To the reader: each result here is what a machine-learned model estimates the named functional would give, not a calculation or measurement. Some random noise has been added.

Result for a complex of one vacancy and one As and three Te on adjoining lattice sites in germanium, estimated HSE06 level, full dissociation energy (cost of separating the cluster into a vacancy and individual dopants, all neutral): 8.4 eV.
The short answer is that the estimated HSE06 binding energy for a single P atom replacing O paired with a single Na interstitial at nearest-neighbour distance in polar orthorhombic HfO2 (remark: all defects neutral) is 3.50 eV.
Method: estimated r2SCAN+rVV10; property: relaxed separation energy per unit area; structure: W(110) on Pd2Si(0001) (Fe2P structure) with 0.73 ML of F between them (remark: this method has passed no lab check, and failed one on pairs that react); value: about 0.7 J/m².
The table lists the estimated HSE06 binding energy (separated minus paired, all defects neutral) for one vanadium atom in an interstitial position in the first coordination shell of Bi on the Al sublattice in Al2O3 (R-3c) as 1.1 eV.
System: an overlayer of In(101) on Mo2C(111) (ζ-Fe2N structure) with 1.2e15 atoms/cm² of S at the buried interface (remark: not checked against measurements); functional: estimated r2SCAN; film-substrate work of separation (including relaxation, with the impurity remaining on the surface where it is more stable): about 1.31 J/m².
The estimated HSE06 stepwise interstitial binding energy for the Zr interstitial attached to the P2V complex in Ge (remark: all defects neutral) is 3.1 eV.
System: wurtzite AlN in which a vacancy left by a missing Al atom has captured the Ni_i defect; functional: estimated HSE06; neutral binding energy (referenced to the two isolated neutral defects, positive if pairing is favoured): 8.6 eV.
At the estimated HSE06 level, the pair binding energy for the nearest-neighbour pair of the Zn monovacancy and a single Sc atom replacing Zn in wurtzite ZnO (remark: all defects neutral) is 2.5 eV.
Here the pair binding energy (energy of the isolated neutral defects minus that of the neutral pair) for the first-neighbour pair formed by a single Cr atom replacing Ge and C at an interstitial site in SiGe (F-43m) is given by estimated HSE06 as about 2.7 eV.
Estimated HSE06 binding energy (energy released when two neutral defects form a neutral pair) for one Fe atom in place of a host Si atom immediately neighbouring an interstitial H atom in SiGe: about 2.3 eV.
Within the estimated r2SCAN approximation, the separation energy per unit area (after relaxation, impurity kept on the side that minimizes the energy) for the Bi(0001)/Ta2Si(101) (CuAl2 structure) junction incorporating 0.86 ML of P (remark: not checked against measurements) takes the value 0.5 J/m2.
Entry for a pair of adjacent defects in germanium comprising the O_i defect and an interstitial Zr atom: estimated HSE06 pairing energy (isolated neutral defects minus neutral pair, positive if bound) = 1.1 eV.
Estimated r2SCAN predicts the solute segregation energy (energy with the dopant at its preferred interface site less that with it in the semiconductor) for an interface between YAu and Si(110) containing substitutional C (remark: an idealized interface) to be about -1.02 eV.
Question: For a complex of substitutional Br on the O site and Be substituting for Sc at nearest-neighbour separation in bixbyite Sc2O3, what is the pair dissociation energy (energy needed to split the neutral pair into isolated neutral defects) in estimated HSE06? Answer: 5.99 eV.
In estimated r2SCAN, the interfacial dopant segregation energy associated with the ZrGe2/Ge(111) interface with Ga on a host lattice site (remark: an idealized interface) is -0.5 eV.
In estimated HSE06, the binding energy (separated minus paired, all defects neutral) associated with a single Ni atom replacing Ge and one vanadium atom in place of a host Ge atom on neighbouring sites in SiGe, ordered as zinc blende (the real alloy is random) is about 1.24 eV.
